Machine-learning estimates, not calculations

Calculations on I diffusing interstitially in rhombohedral aluminum oxide (Al2O3) [R-3c, #167] (corundum, singly negative) with estimated r²SCAN yield a migration barrier of 1.59 eV.
With estimated HSE06, we obtain for the complex formed by Li at an interstitial site and Al at the Ga position in gallium(III) arsenide (GaAs) a binding energy Eb for Al_Ga[0] + Li_i[+] -> (Al_Ga-Li_i)[+] (isolated defects minus complex) of -0.06 eV.
With surrogate HSE06, we obtain for the complex formed by W at the Zr position and Al at the Zr position in baddeleyite (zirconium dioxide) a binding energy Eb for Al_Zr[−] + W_Zr[0] -> (Al_Zr-W_Zr)[−] (isolated defects minus complex) of 0.11 eV.
Calculations on diffusion of the Be_Si-V_Si complex in silicon (Si) (doubly positive) with estimated HSE06 yield a migration barrier of 1.62 eV.
Calculations on diffusion of the Mo_Ga-V_Ga complex in gallium antimonide (GaSb) (doubly positive) with estimated r²SCAN yield a migration barrier of 1.73 eV.
Calculations on the complex formed by Ta at the Hf position and Li at the Hf position in monoclinic HZO (HfZrO4) [Pc, #7] (long-range-ordered alloy) with ML-estimated HSE06 (remark: shallow levels aren't counted) yield a trap level Et − Ev (2−/3−) of 5.17 eV.
With ML-HSE06, we obtain for Be on Si's site next to Ge on Si's site in β-Si3N4 [P63/m] a binding energy Eb for Be_Si[2−] + Ge_Si[2−] -> (Be_Si-Ge_Si)[4−] (isolated defects minus complex) of -1.46 eV.
With surrogate HSE06, we obtain for the complex formed by Li at an interstitial site and Re at the Hf position in monoclinic hafnia [P21/c, #14] (remark: shallow levels aren't counted) a trap level Et − Ev (0/−) of 4.6 eV.
Calculations on the complex formed by Cr at an interstitial site and B at the Ga position in beta-gallium(III) oxide with ML-estimated HSE06 yield a binding energy Eb for B_Ga[0] + Cr_i[2+] -> (B_Ga-Cr_i)[2+] (isolated defects minus complex) of 0.89 eV.
Calculations on the complex formed by Zr at the In position and Te at the O position in bixbyite indium(III) oxide [Ia-3, #206] with ML-estimated HSE06 yield a binding energy Eb for Te_O[4+] + Zr_In[+] -> (Te_O-Zr_In)[5+] (isolated defects minus complex) of -1.1 eV.
Calculations on the complex formed by Ga at the O position and B at the Si position in orthorhombic disilicon dinitride oxide (Si2N2O) [Cmc21, #36] with surrogate HSE06 yield a binding energy Eb for B_Si[−] + Ga_O[+] -> (B_Si-Ga_O)[0] (isolated defects minus complex) of 2.42 eV.
With ML-predicted HSE06, we obtain for the complex formed by Cu at an interstitial site and Ge at the La position in A-lanthana a binding energy Eb for neutral pair from neutral constituents (isolated defects minus complex) of 2.92 eV.
With surrogate HSE06, we obtain for the complex formed by N at an interstitial site and Na at the Si position in α-quartz silicon dioxide a binding energy Eb for Na_Si[0] + N_i[+] -> (Na_Si-N_i)[+] (isolated defects minus complex) of 3.76 eV.
With surrogate HSE06, we obtain for Mg on In's site next to interstitial Co in zinc-blende InP [F-43m] a binding energy Eb for Fermi level at the valence band maximum (isolated defects minus complex) of 0.86 eV.
Calculations on As diffusing interstitially in cubic calcium fluoride (CaF2) [Fm-3m, #225] (fluorite-type, singly positive) with ML-estimated r²SCAN yield a migration barrier of 1.14 eV.
Calculations on the complex formed by Li at an interstitial site and an Al monovacancy in aluminum nitride (AlN) with ML-predicted HSE06 (remark: shallow levels aren't counted) yield a trap level Et − Ev (−/2−) of 2.16 eV.
With ML-predicted HSE06, we obtain for the complex formed by a Ga monovacancy and Ag at the Ga position in gallium(III) phosphide (GaP) a binding energy Eb for neutral pair from neutral constituents (isolated defects minus complex) of 1.26 eV.
With ML-predicted HSE06, we obtain for diffusion of the C_As-V_As complex in aluminum arsenide (AlAs) (net charge 0) a migration barrier of 2.59 eV.
With estimated HSE06, we obtain for the complex formed by C at an interstitial site and La at the Mg position in magnesia (MgO) (remark: shallow levels aren't counted) a trap level Et − Ev (2+/+) of 2.81 eV.
With estimated HSE06, we obtain for Ta on C's site next to vanadium (V, which isn't a vacancy) on Si's site in 4H-SiC [P63mc] a binding energy Eb for Ta_C[0] + vanadium_Si[−] -> (Ta_C-vanadium_Si)[−] (isolated defects minus complex) of 1.21 eV.
With ML-predicted r²SCAN, we obtain for diffusion of the F_Ge-V_Ge complex in germanium (Ge) (singly negative) a migration barrier of 1.65 eV.
With ML-predicted HSE06, we obtain for the complex formed by Ge at the Zn position and Al at the Zn position in zinc(II) oxide (ZnO) a binding energy Eb for neutral pair from neutral constituents (isolated defects minus complex) of -0.02 eV.
With surrogate HSE06, we obtain for a Ge-vacancy complex in cubic carbon (C) [Fd-3m, #227] (remark: shallow levels aren't counted) a trap level Et − Ev (+/0) of 0.3 eV.
With ML-estimated HSE06, we obtain for the complex formed by a Sc monovacancy and Hf at the Sc position in cubic scandia (remark: shallow levels aren't counted) a trap level Et − Ev (+/2−) of 1.56 eV.